Surrogate-model predictions

Within ML-estimated r2SCAN+rVV10, a Cu3Sn(100)/YPt2(111) junction is found to have a work of separation (WoS) of 2.76 J m⁻². Within ML-estimated r2SCAN+rVV10, a LaCd(110)/LaOF(100) junction (remark: this method failed a lab check: work of separation) is found to have a work of separation (WoS) of 1.59 J m⁻². Within ML-estimated r2SCAN+rVV10, a Zr5Te6(10-10)/trigonal La2O3(0001) junction (remark: this method failed a lab check: work of separation) is found to have a work of separation (WoS) of 1.15 J m⁻². Within ML-estimated r2SCAN+rVV10, a LaPt2(111)/Zn2PN3(100) junction (remark: this method failed a lab check: work of separation) is found to have a work of separation (WoS) of 1.84 J m⁻². a CrO2(110)/BeTe(110) junction was studied in ML-estimated r2SCAN+rVV10 (remark: this method failed a lab check: work of separation), where its work of separation (WoS) equals 0.96 J m⁻². a Ba2ZrS4(001)/RbCaF3(100) junction was studied in ML-estimated r2SCAN+rVV10, where its work of separation (WoS) equals 0.6 J m⁻². F-43m BAs(111)B on P63mc InN(0001)B was studied in ML-estimated r2SCAN+rVV10, where its work of separation (WoS) equals 3.43 J m⁻². TiN(001) bonded to TaC(001) (rock salt type) was studied in ML-estimated r2SCAN+rVV10 (remark: this method has passed no lab check, and failed one on pairs that react), where its interfacial cleavage energy equals 1.3 J m⁻².